Estimated by a model fitted to DFT

ML-predicted HSE06 run on 2H-MoS2 in P63/mmc, Si on the S site beside O on the S site finished: stabilization energy of the pair in O_S(0) + Si_S(-1) → O_S–Si_S(-1) = 0.12 eV
estimated HSE06 run on zinc-blende GaAs, mobile interstitial Ge [+4] finished: energy barrier for diffusion (excluding formation) = 1.95 eV
surrogate HSE06 run on rutile SnO2, nearest-neighbor pair of interstitial beryllium and a scandium atom occupying a tin site finished: binding energy evaluated at mid-gap = 1.45 eV
ML-HSE06 run on HfO2 in Pca21, Mo_Hf substitution paired with Si on the Hf site (remark: shallow levels aren't counted) finished: +1/0 level relative to the VBM = 3.44 eV
ML-HSE06 run on 4H-SiC in P63mc, Ge_Si substitution next to Se at a Si site (remark: shallow levels aren't counted) finished: transition level for +1/0 relative to the VBM = 2.18 eV
ML-predicted r2SCAN run on ZnTe in F-43m, Sb_Zn bound to a nearest-neighbour Zn vacancy, q = -1, zinc-blende finished: migration barrier = 1.48 eV
ML-estimated HSE06 run on diamond (C), nearest-neighbour pair of a single Cd atom replacing C and the Cr_i defect finished: binding energy associated with Cd_C(-1) + Cr_i(+1) → Cd_C–Cr_i(0) = 4.6 eV
ML-HSE06 run on zinc-blende InP, Li on In's site next to a vacancy of In finished: charge-conserving binding energy for Li_In(-2) + v_In(-2) → Li_In–v_In(-4) = -0.76 eV
ML-HSE06 run on alpha-Al2O3 in R-3c, Co atom at an interstitial site beside Mg in place of one Al atom finished: binding energy (positive if they attract) (Mg_Al(-1) + Co_i(+1) → Mg_Al–Co_i(0)) = 0.65 eV
ML-HSE06 run on crystalline InGaZnO4, with Ga and Zn ordered in rows, nearest-neighbor pair of an O atom at an interstitial site and Nb substituting for In finished: equilibrium binding energy at mid-gap = 0.26 eV
ML-predicted r2SCAN run on ZnSe in F-43m, As migration by the vacancy mechanism, zinc-blende, on Se's site, paired with a vacancy of Se, charge +1 finished: migration barrier = 1.71 eV
ML-HSE06 run on HfZrO4 in Pc, Be atom at an interstitial site beside a La_Hf substitution, an ordered alloy (remark: shallow levels aren't counted) finished: transition level for +1/-1 relative to the VBM = 4.44 eV
estimated HSE06 run on zinc-blende GaP in F-43m, Cr_i-N_i pair (remark: shallow levels aren't counted) finished: position of the 0/-1 level above the VBM = 1.89 eV
ML-estimated HSE06 run on zircon, ZrSiO4, Ca_Si-Cl_i pair finished: binding energy of the pair in charge state -3 = 0 eV
estimated DFT-HSE06 run on Ge, defect pair of Bi at a substitutional site and interstitial vanadium finished: binding energy (positive if they attract) (Bi_Ge(+1) + vanadium_i(0) → Bi_Ge–vanadium_i(+1)) = 0.23 eV
ML-HSE06 run on diamond cubic Si, nearest-neighbor pair of a Mn interstitial and a F_i interstitial (remark: shallow levels aren't counted) finished: distance of the +1/0 level below the conduction band = 0.53 eV
ML-r2SCAN run on NiSi, In on Ni moving with a neighbouring V_Ni, orthorhombic finished: migration barrier = 2.56 eV
ML-HSE06 run on LaAlO3 in R-3c, +1 state of interstitial N atoms, rhombohedral finished: migration barrier = 1.56 eV
ML-predicted HSE06 run on c-BAs, Sr occupying one B site next to the H interstitial (remark: shallow levels aren't counted) finished: position of the +2/+1 level above the VBM = 0.07 eV
ML-HSE06 run on beta-Si3N4, complex of the Si vacancy and a single Sn atom replacing Si at nearest-neighbour separation finished: binding energy (positive if they attract) (Sn_Si(-2) + v_Si(-4) → Sn_Si–v_Si(-6)) = -1.76 eV
ML-HSE06 run on α-quartz SiO2, Ag-on-Si substitution with a vacant O site as its nearest neighbour finished: complex binding energy for total charge +1 = 5.13 eV
ML-HSE06 run on monoclinic ZrO2 in P21/c, Hf-on-Zr substitution immediately neighbouring Mn substituting for Zr (remark: shallow levels aren't counted) finished: transition level above valence band (-1/-2) = 2.85 eV
ML-HSE06 run on rock-salt MgO, substitutional lutetium on the magnesium sublattice paired with an iron interstitial finished: complex binding energy, Lu_Mg(0) + Fe_i(0) + e⁻ → Lu_Mg–Fe_i(-1) = 0.72 eV
surrogate r2SCAN run on ZnS in F-43m, migration of interstitial Co, zinc-blende, charge +2 finished: rate-limiting migration barrier = 0.51 eV
ML-predicted HSE06 run on Y3Al5O12 in Ia-3d, interstitial Ru diffusion, garnet, charge +3 finished: energy barrier for diffusion (excluding formation) = 1.38 eV
estimated HSE06 run on bulk 2H-WS2, complex of the Ti_W substitutional defect and one Cd atom in place of a host W atom at nearest-neighbour separation finished: equilibrium binding energy at mid-gap = -0.16 eV
estimated HSE06 run on rutile GeO2, first-neighbour pair formed by the Y-on-Ge substitution and an interstitial H atom finished: complex binding energy with E_F at the conduction band's bottom = 0.76 eV
surrogate HSE06 run on h-BN, F_N substitutional defect adjacent to B occupying one N site (remark: shallow levels aren't counted) finished: distance of the -1/-2 level below the conduction band = 0.68 eV
ML-HSE06 run on wurtzite GaN, Ca substituting for Ga next to an extra, interstitial Fe atom finished: fixed-charge binding energy (q = +1) = 1.47 eV
ML-HSE06 run on hexagonal La2O3, Al substituting for La paired with Cl at a site normally held by O at nearest-neighbour distance finished: binding energy (positive if they attract) (Al_La(-1) + Cl_O(0) → Al_La–Cl_O(-1)) = 0.91 eV
ML-r2SCAN run on zinc-blende GaSb, +1 state of Ti_Ga bound to a nearest-neighbour Ga vacancy finished: migration enthalpy = 1.73 eV
surrogate HSE06 run on ceria (CeO2), Ti on the Ce sublattice paired with F substituting for O at nearest-neighbour distance finished: binding energy (positive if they attract) (F_O(+1) + Ti_Ce(+1) → F_O–Ti_Ce(+2)) = 0.23 eV